Calculated results with some random noise added

| Compound | Space group | Case | Theory | Remark | Result |
|---|---|---|---|---|---|
| wurtzite AlN | - | Ga on the Al site next to Si replacing an Al atom | approximate HSE06 | - | binding energy associated with Ga_Al(0) + Si_Al(+1) → Ga_Al–Si_Al(+1) -0.14 eV |
| HfZrO4 | Pc | Al in place of one Hf atom next to a V_O vacancy, an ordered alloy | approximate HSE06 | - | transition level for +2/+1 relative to the VBM 0.73 eV |
| wurtzite GaN | - | +3 state of the Sb interstitial | approximate HSE06 | In r2SCAN another form that isn't compact lies up to 0.1 eV below the one that the barrier counts from | hopping barrier for long-range diffusion (within the (0 0 1) plane) 0.89 eV |
| 4H-SiC | - | As_Si-N_i complex | approximate HSE06 | - | transition level above valence band (+1/0) 1.63 eV |